Surrogate-model predictions

The interstitial Hf atom, q = +2 in GaSb (zinc-blende) was studied in ML-predicted r2SCAN, where its migration barrier equals 1.45 eV.